Surrogate-model predictions

## polar orthorhombic HfO$_{2}$ (Pca2$_{1}$, #29), Sn-Al pair ($\mathrm{Sn_{Hf}}$–$\mathrm{Al_{Hf}}$)
ML-estimated HSE06 hybrid DFT results
association energy for n-type limit, E$_{F}$ = E$_{c}$ (positive means attraction): 0.18 eV

## sinoite (Si$_{2}$N$_{2}$O), Nb-C pair ($\mathrm{Nb_{Si}}$–$\mathrm{C_{N}}$)
surrogate HSE06 hybrid DFT results
association energy for ($\mathrm{C_{N}}$–$\mathrm{Nb_{Si}}$)$^{0}$ formed from $\mathrm{C_{N}}^{-1}$ + $\mathrm{Nb_{Si}}^{+1}$ (positive means attraction): 1.43 eV

## InGaZnO$_{4}$ (P2/m, #10), Ca-As pair ($\mathrm{Ca_{Ga}}$–$\mathrm{As_{Ga}}$), ordered alloy
ML-HSE06 hybrid DFT results
association energy for ($\mathrm{As_{Ga}}$–$\mathrm{Ca_{Ga}}$)$^{+1}$ formed from $\mathrm{As_{Ga}}^{+2}$ + $\mathrm{Ca_{Ga}}^{-1}$ (positive means attraction): 0.92 eV

## molybdenite (MoS$_{2}$) (P6$_{3}$/mmc, #194), pair made of the vanadium interstitial and substitutional O on the S site
ML-HSE06 hybrid DFT results
association energy for p-type limit, E$_{F}$ = E$_{v}$ (positive means attraction): 0.16 eV